Estimates from a network trained on simulations for possibly hypothetical materials.

With ML-r²SCAN, we obtain for Ra2B6S9(SH)4 (P21) a formation enthalpy of -0.8 eV atom⁻¹.

With ML-r²SCAN+rVV10, we obtain for tungsten diphosphide (010) on a SrAgP(10-14) substrate, lattice match 2 (remark: this method failed a lab check) a work of separation per unit area of 1.3 J/m².

With ML-r²SCAN+rVV10, we obtain for Ba and Pb on each other's sites in BaPb2S3 (Immm) (charge: 0) an energy required to interchange two atoms on nearby lattice sites of -0.1 eV.

Calculations on Ag2S3(010) (Fdd2) with ML-r²SCAN+rVV10 yield a surface energy of 0.3 J/m².